ZrTc in Pm-3m, (110) surface; ML-DFT (r2SCAN); adsorption energy of H by r2SCAN: -1.2 eV
La3Er3Cu2Bi2Se14(001) slab in P-1; ML-DFT (r2SCAN); adsorption energy of CH3 by r2SCAN: 0.7 eV
Ti4GeB4N in R3m, (11-23) surface; ML-RPBE; adsorption energy of C by RPBE: 1.6 eV
Ag2TiZn(100) slab in Fm-3m; ML-DFT (r2SCAN); adsorption energy of H by r2SCAN: -0.5 eV
VRh3Pt12 in P4/mmm, (114) surface; ML-RPBE; adsorption energy of H by RPBE: -0.4 eV
Y2Zr6P9(11-20) slab in P-31m; ML-DFT (r2SCAN); adsorption energy of O by r2SCAN: -1.4 eV
Sb2N(11-20) slab in P-31m; an ML model of the study of adsorption in HSE06 (starting from r2SCAN's structures); adsorption energy of CO by HSE06: -0.3 eV
Fe5B3(213) slab in I4/mcm; an ML model of the study of adsorption in HSE06 (starting from r2SCAN's structures); adsorption energy of OH by HSE06: -0.8 eV